ML-DFT (r2SCAN) gives Y at infinite dilution in fcc Rh a heat of solution from its element of -1.1 eV.

ML-DFT (r2SCAN) predicts that InLa2Si2 (Pbam) has an estimated band gap of 0.0 eV.

ML-DFT (r2SCAN) gives the ScAs/SiGe (110) interface an interface energy of 1.0 J/m².

ML-r2SCAN on a learned potential's paths predicts that Mn vacancy (v_Mn) diffusion in CoMn2S4Sn (I-42m) (ion charge: 1, path: the easiest) has a migration barrier of 0.8 eV.

ML-optB88-vdW predicts that BiV2S4 (R-3m) has a formation energy of -0.8 eV per atom.

ML-r2SCAN+U gives Mg15Ni6O30Pt3V2 (P2_1) a mean electron effective mass of 10 electron masses.

ML-DFT (r2SCAN) predicts that BiLi3O7Sb (P2/m) (T = 300 K) has an isotopically pure lattice thermal conductivity of 4 W/(m K).

ML-r2SCAN+rVV10 with HSE06 band edges predicts that the rhombohedral Al2O3 (01-12)/orthorhombic CaBr2 (100) heterojunction has a valence offset (film less substrate) of -1.2 eV.

ML-r2SCAN+U gives GaMn2O6Sb (Pnma) an estimated band gap of 1.2 eV.

ML-DFT (r2SCAN) predicts that Sc3SiZn2 (Cmmm) has an estimated band gap of 0.0 eV.

ML-r2SCAN+rVV10 with HSE06 band edges predicts that the cubic Si (100)/cubic Li2O (111) heterojunction has a valence offset (film less substrate) of 2.7 eV.

ML-r2SCAN+rVV10 gives Y7GaH14Br10 (R32) (remark: without LO-TO splitting) a highest zone-center phonon frequency of 1602 cm⁻¹.